# Learned estimates of DFT results for real and hypothetical materials (not calculations)

In2SnSe5(40-1) [C2/m]
functional: ML-DFT (r2SCAN)
γ_surf: 0.17 J m⁻²

Gd4Sb3 [I-43d], (110) surface
functional: ML-DFT (r2SCAN)
γ_surf: 1.01 J m⁻²

TiTeGe(001) [Pnma]
functional: ML-DFT (r2SCAN)
γ_surf: 0.44 J m⁻²

LaYIr4(331) [F-43m]
functional: ML-DFT (r2SCAN)
γ_surf: 1.93 J m⁻²

Sr3AgAu3 [C2/m], (20-1) surface
functional: ML-DFT (r2SCAN)
γ_surf: 0.53 J m⁻²

SAg5(110) [F-43m]
functional: ML-DFT (r2SCAN)
γ_surf: 0.67 J m⁻²

Al6Cu2Sn2SeS5(10-13) [P3m1]
functional: ML-DFT (r2SCAN)
γ_surf: 0.57 J m⁻²

SrZn4O5 [P3m1], (10-10) surface
functional: ML-DFT (r2SCAN)
γ_surf: 0.75 J m⁻²